All results below come from a machine-learned surrogate that estimates what the named method would give; none is a calculation or measurement. Some random noise has been added.

ML-estimated HSE06 predicts the E_b for neutral pair from neutral constituents (positive = bound) for the Bi_N–Ruᵢ complex in gallium nitride to be 0.6 eV.
Next is a vacancy of O next to Mo on Zr's site in monoclinic ZrO2 (P21/c), where ML-estimated HSE06 puts the binding energy (positive if they attract) (between neutral defects) at 2.6 eV.
For Te on O's site next to interstitial Ru in monoclinic HfO2 (P21/c), we find the ML-estimated HSE06 binding energy Eb (isolated defects minus complex) for neutral defects to be 0.7 eV.
The E_bind for neutral defects (positive means attraction) for the Mn–Li complex (Mn_i–Li_i) in cubic ZnS, according to ML-estimated HSE06, is 0.9 eV.
Within ML-estimated HSE06, the complex binding energy for neutral defects (positive = bound) for P on F's site next to Sn on Ca's site in CaF2 (Fm-3m) comes to 5.66 eV.
If ML-estimated HSE06 is used for antimony occupying one S site as a nearest neighbour of an added scandium atom on top of the layer in single-layer molybdenum disulfide, the resulting pair dissociation energy (energy needed to split the neutral pair into isolated neutral defects) is 1.7 eV.
The short answer is that the ML-estimated HSE06 pairing energy (neutral defects, positive means attraction) for Co on W's site next to Zr on W's site in 2H-WSe2 (P63/mmc) is 0.5 eV.
